* amorphous In0.55Al0.21Zn0.15Ti0.09O1.47: ML-r²SCAN+rVV10 (remark: a learned potential made the glass) energy of formation from the elements -2.2 eV/atom
* Rh/AlSb(110) Schottky junction: ML-r²SCAN interfacial energy per unit area (γ_int) -1.3 J/m^2
* Gd6Mn5O15 (C2), N on O's site: ML-r²SCAN with HSE06 band edges (remark: further charges may be stable) (0/-) acceptor level above the valence band 0.6 eV
* amorphous Al0.55Zr0.36Mg0.09O1.635: ML-r²SCAN+rVV10 (remark: a learned potential made the glass) energy of formation from the elements -3.4 eV/atom
* Zn3InP3 (Pnma, orthorhombic), at a temperature of 300 K: ML-r²SCAN isotopically pure lattice thermal conductivity 1.8 W/(m K)
* SiOSe (P21/c, monoclinic), (100) slab, from the bulk band edges: ML-HSE06 valence band maximum below the vacuum level 7.0 eV
* Cd4GeTe6 (Cc, monoclinic): ML-r²SCAN+rVV10 bulk modulus K 31 GPa
* Ni9O14 (P-1, triclinic), at a temperature of 300 K: ML-r²SCAN isotopically pure lattice thermal conductivity 18 W/(m K)
* W7Ge3 (P4/nmm, tetragonal), W vacancy diffusion, path: the easiest: ML-r²SCAN on a learned potential's paths migration energy ΔEm 2.6 eV
* amorphous SiO2/HfO2 with a mixed-oxide dipole layer (75% Sc, 25% Zr): ML-r²SCAN (remark: a learned potential made the glass; this method failed a lab check; the HfO2 is largely crystalline) gate threshold voltage shift -0.10 V
* Li3BiO3 (I-43m, cubic): ML-HSE06 predicted VBM–CBM gap 4.2 eV
* wadeite-type Rb2TiSi3O9, (12-30) slab: ML-r²SCAN valence band maximum below the vacuum level 5.9 eV
* NiN2Se2 (C2/m, monoclinic): ML-r²SCAN+rVV10 bulk modulus K 23 GPa
* Sr2NiZn2 (C2/m, monoclinic): ML-r²SCAN shear modulus G 15 GPa
* La3Mg2Au2Si4 (Immm, orthorhombic): ML-r²SCAN Drude plasma energy ħΩ_p 2.6 eV
* Co(0001)/Li2O(111) (antifluorite type): ML-r²SCAN+rVV10 with HSE06 band edges electron Schottky barrier 5.2 eV
* XeF2(101) on top of BaSnO3(110): ML-r²SCAN+rVV10 (remark: this method failed a lab check) interfacial work of separation 1.2 J/m^2
* P63mc InN(11-20) on Pm-3m SrTiO3(100): ML-r²SCAN+rVV10 with HSE06 band edges valence-band offset (InN minus SrTiO3) 1.0 eV
* BaSn0.25Ti0.75O3/BaSnO3 on PbTiO3(001): an ML model of a dielectric-dependent hybrid+SOC (remark: this method failed a lab check) valence-band offset (BaSn0.25Ti0.75O3 minus BaSnO3) 0.6 eV
* Zr3GeO8(103) deposited on AlInAs2(001) [zincblende (100)]: ML-r²SCAN+rVV10 with HSE06 band edges valence-band offset (Zr3GeO8 minus AlInAs2) -3.2 eV
* amorphous Si–C (58 at.% Si and 42 at.% C, 1.337 g/cc): ML-r²SCAN+rVV10 (remark: a learned potential made the glass) E 60 GPa
* AgGaSnO4 (I-4): an ML model of an optimally tuned hybrid with spin-orbit coupling predicted VBM–CBM gap 3.1 eV
* CdSeO4·H2O (C2/c), (010) surface: ML-r²SCAN γ_surf 0.4 J/m^2
* Si4SbIn7 (Cm), (100) surface: ML-RPBE γ_surf 0.3 J/m^2
* Sr8PdBi5 (I-4, tetragonal): ML-r²SCAN+rVV10 shear modulus G 17 GPa
* YBIrN5O4 (P21, monoclinic): ML-r²SCAN shear modulus G 32 GPa
* LiMnCrS3 (R3c, rhombohedral), point defect v(S)^{×}, S-rich: ML-r²SCAN+rVV10 E_form 2.8 eV
* Y3FeNi6 (I4/mmm): ML-r²SCAN bulk modulus K 116 GPa
* As5Te6 (C2/m, monoclinic): ML-HSE06 predicted VBM–CBM gap 0.0 eV
* NbB2/Cd2SeTe(001) Schottky junction: ML-r²SCAN interfacial energy per unit area (γ_int) 1.1 J/m^2
* NaLi (P63mc): ML-r²SCAN+rVV10 (remark: without LO-TO splitting) highest Γ-point phonon frequency 331 cm^-1
* GaAsO3 (Cm, monoclinic), point defect v(O), growth conditions giving the lowest defect formation energy: ML-r²SCAN with HSE06 band edges (remark: further charges may be stable) E_form (EF at midgap) 1.3 eV